Surrogate-model predictions for known or invented materials (not simulated directly).

compound & method & remark & Φ$_{Bn}$ [eV] \\
\hline
film of PdSn$_{4}$ on GaN(10$\bar{1}$0) & ML-r²SCAN with HSE06 band edges & this method failed a lab check & 1.06 \\